Surrogate-model predictions

- monoclinic HfO2 (P21/c), Te substituting for O beside a Ba atom occupying a Hf site: ML-HSE06 pair binding energy for a Fermi level at the conduction band's bottom 0.6 eV